{"formula": "SnNb14Ti", "sg": "#123", "xc": "ML-r²SCAN", "estimated band gap [eV]": 0.00}
{"formula": "a-La0.7Sr0.3O1.16N0.13/GaN interface", "xc": "ML-r²SCAN with hybrid band edges", "remark": "a learned potential made the glass; this method failed a lab check", "CBO (La0.7Sr0.3O1.16N0.13 minus GaN) [eV]": 0.91}
{"formula": "single-layer arsenene/HfTe2 interface", "xc": "ML-r²SCAN+rVV10 with HSE06 band edges", "remark": "this method failed a lab check", "E_c − E_F at the interface [eV]": 1.27}
{"formula": "CePtSb2", "sg": "P4/nmm", "xc": "ML-r²SCAN+rVV10", "intraband plasma frequency [eV]": 2.95}
{"formula": "silicon strontium yttrium zinc oxide glass (Sr/(Si+Sr+Y+Zn) = 0.12, Y/(Si+Sr+Y+Zn) = 0.1, Zn/(Si+Sr+Y+Zn) = 0.07)", "xc": "an ML model of a learned potential", "density ρ [g/cm3]": 2.89}
{"formula": "LuEu4Si3N12", "sg": "#26", "xc": "ML-r²SCAN", "estimated band gap [eV]": 0.00}
{"formula": "Ge", "sg": "Fd-3m", "case": "Ge vacancy", "xc": "ML-DD-RSH-CAM", "remark": "further charges may be stable", "trap level E_t − E_v (+/0) [eV]": 0.14}
{"formula": "P63/mmc BN(0001) on P63/mmc LiNbO2(0001)", "xc": "ML-r²SCAN+rVV10 with HSE06 band edges", "VBM of BN relative to LiNbO2 [eV]": -4.90}
{"formula": "Zn2Nb4C", "sg": "#227", "xc": "ML-r²SCAN", "remark": "without LO-TO splitting", "maximum zone-center phonon frequency (no LO-TO splitting) [cm⁻¹]": 630}
{"formula": "AlSb0.3125As0.6875/In0.125Al0.875As0.4375P0.5625 interface, coherently strained to (001)-oriented GaAs", "xc": "ML-HSE06 + SOC", "remark": "this method failed a lab check", "VBM of AlAs0.6875Sb0.3125 relative to In0.125Al0.875As0.4375P0.5625 [eV]": 0.78}
{"formula": "Bi2GeSe4", "sg": "#166", "case": "neutral Se vacancy, selenium chemical potential at its upper limit", "xc": "ML-r²SCAN+rVV10", "formation energy [eV]": 1.84}
{"formula": "CuNaSe", "sg": "#129", "xc": "ML-r²SCAN", "m_e* [m0]": 0.144}
{"formula": "double perovskite WNiCa2O6", "xc": "ML-r²SCAN+U and HSE06", "electronic dielectric constant": 4.37}
{"formula": "Sc7O2", "sg": "#164", "xc": "ML-r²SCAN", "estimated band gap [eV]": 0.00}
{"formula": "MoO8P2", "sg": "#14", "xc": "ML-r²SCAN", "remark": "without LO-TO splitting", "maximum zone-center phonon frequency (no LO-TO splitting) [cm⁻¹]": 1310}
{"formula": "Ge–Si–Te–Se glass (31 at.% Ge, 13 at.% Si, 25 at.% Te and 31 at.% Se)", "xc": "ML-HSE", "remark": "a learned potential made the glass", "estimated bandgap energy with band tails omitted [eV]": 1.72}